(0001) SiP2O7 surface [P63/m] | ML-DFT-r2SCAN | E − E_VBM of occupied surface states: 0.93 eV
(101) SrMg2O3 surface [Cmmm] | ML-DFT-r2SCAN | E − E_VBM of occupied surface states: 0.218 eV